Estimates, from a fitted model

ML-estimated bulk modulus B [gigapascals]:
Fe7P4Cl2O16 89
Sr2O3 87
Pt0.95Pd0.05 286
VHoTe4 35.6
Se0.97Pt0.03 16.4
ErIn7Pt1.9Rh0.1 84
YCoPb5 57
Pt24Li4 (No. 63) 229